Calculated results with some random noise added

{"compound": "monoclinic HfO2", "space_group": "P21/c", "system": "first-neighbour pair formed by the N-on-O substitution and one Ca atom in place of a host Hf atom", "method": "approximate HSE06", "reaction energy gain for Ca_Hf(-2) + N_O(0) → Ca_Hf–N_O(-2) [eV]": -0.07}
{"compound": "4H-SiC", "system": "extra C atom between lattice sites in the first coordination shell of one Ge atom in place of a host Si atom", "method": "approximate HSE06", "energy released by the reaction Ge_Si(0) + C_i(+2) → Ge_Si–C_i(+2) [eV]": -0.13}
{"compound": "wurtzite GaN", "system": "one Mn atom in place of a host Ga atom paired with a single Be atom replacing Ga at nearest-neighbour distance", "method": "approximate HSE06", "thermodynamic charge transition level (0/-1) from the valence band [eV]": 1.26}
{"compound": "α-Al2O3", "system": "Zn on Al's site next to a vacancy of Al", "method": "approximate HSE06", "remark": "Zn_Al–v_Al(+1) can rearrange into a lower defect; Zn_Al–v_Al(0) can rearrange into a lower defect; Zn_Al–v_Al can rearrange into a lower defect", "transition level above valence band (+1/0) [eV]": 0.52}